# Learned estimates of DFT results for possibly hypothetical materials (not first-principles results)

| Formula | Space group | Method | Fermi-surface rms average of vF [×10⁵ m/s] |
|---|---|---|---|
| Sc3AgN (scandium silver nitride) | #221 | ML-r²SCAN | 2.5 |